Neural-network predictions for materials that may not exist.

According to ML-r²SCAN with hybrid band edges, the a-Ta₀.₈Sc₀.₂O₂.₃/WS₂ monolayer interface (remark: a learned potential made the glass; this method failed a lab check) has an electron barrier of 0.91 eV.
According to ML-r²SCAN with hybrid band edges, the a-BeCaO₂/GaN interface (remark: a learned potential made the glass; this method failed a lab check) has an electron barrier of 1.74 eV.
At the ML-r²SCAN with hybrid band edges level, the a-Ta₀.₆Ti₀.₄O₂.₃/WSe₂ monolayer interface (remark: a learned potential made the glass; this method failed a lab check) shows an electron barrier of -0.01 eV.
At the ML-r²SCAN with hybrid band edges level, the a-B₀.₈Hf₀.₂O₁.₆/Si₃Ge interface (remark: a learned potential made the glass; this method failed a lab check) shows an electron barrier of 3.09 eV.
According to ML-r²SCAN with hybrid band edges, the a-Hf₀.₈Be₀.₂O₁.₈/MoSe₂ monolayer interface (remark: a learned potential made the glass; this method failed a lab check) has an electron barrier of 2.06 eV.
At the ML-r²SCAN with hybrid band edges level, the a-Hf₀.₇Ti₀.₃O₂/4H-SiC interface (remark: a learned potential made the glass; this method failed a lab check) shows an electron barrier of 0.25 eV.
According to ML-r²SCAN with hybrid band edges, amorphous Y0.7La0.3O1.09N0.27 on GaN (remark: a learned potential made the glass; this method failed a lab check) has an electron barrier of 0.99 eV.
At the ML-r²SCAN with hybrid band edges level, the a-LaO₁.₀₉N₀.₂₇/InGaAs₂ interface (remark: a learned potential made the glass; this method failed a lab check) shows an electron barrier of 1.89 eV.
At the ML-r²SCAN with hybrid band edges level, the a-Ti₀.₉Zr₀.₁O₁.₇₁N₀.₁₉/InGaAs₂ interface (remark: a learned potential made the glass; this method failed a lab check) shows an electron barrier of 1.29 eV.
According to ML-r²SCAN with hybrid band edges, the a-Y₀.₆Nb₀.₄O₁.₉/Si interface (remark: a learned potential made the glass; this method failed a lab check) has an electron barrier of 0.84 eV.
According to ML-r²SCAN with hybrid band edges, the a-MgZnO₂/GaSb interface (remark: a learned potential made the glass; this method failed a lab check) has an electron barrier of 0.61 eV.
At the ML-r²SCAN with hybrid band edges level, the a-Si₀.₇Al₀.₃O₀.₇₄N₀.₇₄/GaN interface (remark: a learned potential made the glass; this method failed a lab check) shows an electron barrier of 2.81 eV.
At the ML-r²SCAN with hybrid band edges level, the a-Sr₀.₈Ba₀.₂O₁.₃₇N₀.₁₅/GaN interface (remark: a learned potential made the glass; this method failed a lab check) shows an electron barrier of 0.77 eV.
According to ML-r²SCAN with hybrid band edges, amorphous La1O0.91N0.39 on monolayer MoSe2 (remark: a learned potential made the glass; this method failed a lab check) has an electron barrier of 2.04 eV.
According to ML-r²SCAN with hybrid band edges, amorphous Zr0.7Lu0.3O1.85 on Ge (remark: a learned potential made the glass; this method failed a lab check) has an electron barrier of 2.41 eV.
According to ML-r²SCAN with hybrid band edges, the a-Zr₀.₆Dy₀.₄O₁.₅₄N₀.₁₇/InSb interface (remark: a learned potential made the glass; this method failed a lab check; 4f levels left out) has an electron barrier of 2.73 eV.
At the ML-r²SCAN with hybrid band edges level, the a-Hf₀.₆P₀.₄O₂.₂/GaN interface (remark: a learned potential made the glass; this method failed a lab check) shows an electron barrier of 3.08 eV.
According to ML-r²SCAN with hybrid band edges, the a-Lu₀.₇Zr₀.₃O₁.₆₅/Ge₇Sn interface (remark: a learned potential made the glass; this method failed a lab check) has an electron barrier of 3.14 eV.
At the ML-r²SCAN with hybrid band edges level, the a-Nb₀.₈Ti₀.₂O₂.₄/GaAs interface (remark: a learned potential made the glass; this method failed a lab check) shows an electron barrier of 0.55 eV.
At the ML-r²SCAN with hybrid band edges level, amorphous Hf0.7Pr0.3O1.85 on 4H-SiC (remark: a learned potential made the glass; this method failed a lab check; 4f levels left out) shows an electron barrier of 0.63 eV.
At the ML-r²SCAN with hybrid band edges level, the a-La₀.₈P₀.₂O₁.₇/WSe₂ monolayer interface (remark: a learned potential made the glass; this method failed a lab check) shows an electron barrier of 3.16 eV.
According to ML-r²SCAN with hybrid band edges, the a-Si₀.₆Be₀.₄O₁.₆/Si interface (remark: a learned potential made the glass; this method failed a lab check) has an electron barrier of 2.87 eV.
According to ML-r²SCAN with hybrid band edges, the a-Sn₀.₆Ge₀.₄O₂/WSe₂ monolayer interface (remark: a learned potential made the glass; this method failed a lab check) has an electron barrier of -1.71 eV.
According to ML-r²SCAN with hybrid band edges, the a-Al₀.₈Si₀.₂O₁.₆/InGaAs₂ interface (remark: a learned potential made the glass; this method failed a lab check) has an electron barrier of 3.46 eV.